A fitted model's guesses for known or invented materials (not calculations).

ML-r2SCAN run on CaLaMgGa₄Ag₇ (#12) finished: colour CIELAB (L*) = 84.4
ML-r²SCAN+rVV10 run on Ca₃Fe₂Bi₄ (#12) finished: colour CIELAB (L*) = 73.8
ML-r2SCAN run on Pr₃Ni₄As₄ (#71) finished: colour CIELAB (L*) = 72.2
ML-r2SCAN run on ScPtAl (#62) finished: colour CIELAB (L*) = 76.8
ML-r2SCAN run on Y₃Zn₃RhCuAu (#174) finished: colour CIELAB (L*) = 79.4
ML-r2SCAN run on TaRh₈ (#139) finished: colour CIELAB (L*) = 86.5
ML-r2SCAN run on VTa (#74) finished: colour CIELAB (L*) = 78.4
ML-r2SCAN run on Mg₅InCo₁₀Ni₈Rh₆ (#156) finished: colour CIELAB (L*) = 83.1
ML-r2SCAN run on Ag₄Zn₃Ga (#123) finished: colour CIELAB (L*) = 89.3
ML-r²SCAN+rVV10 run on ScBiSb₂ (#123) finished: colour CIELAB (L*) = 85.5
ML-r2SCAN run on SiGa (#59) finished: colour CIELAB (L*) = 77.5
ML-r2SCAN run on NdNi2Os2 (I4/mmm) finished: colour CIELAB (L*) = 81.9
ML-r2SCAN run on CaCu₂F (#187) finished: colour CIELAB (L*) = 74.0
ML-r2SCAN run on Nb6MnAl (Pm-3) finished: colour CIELAB (L*) = 84.0
ML-r2SCAN run on LiSc₇Zn₈ (#221) finished: colour CIELAB (L*) = 75.0
ML-r2SCAN run on YScTeIn (#216) finished: colour CIELAB (L*) = 72.1